Estimates, from a fitted model

# ML-estimated Debye characteristic temperature [kelvin]; ML-estimated enthalpy of formation ΔH_f [eV per atom]
YV$_{6}$Si$_{6}$, 654, -0.58
Nb7Ru3B8, 629, -0.73
Nb$_{0.14}$Mo$_{0.86}$, 438, -0.07
LaIr$_{2}$P$_{2}$, 302, -1.1
SrYCo2Zn, 235, -0.15
Mo$_{3.79}$Re$_{1.21}$Ge$_{3}$, 386, -0.17
Mn(BiS$_{2}$)$_{2}$, 190, -0.54
NbCu$_{2}$C, 380, -0.18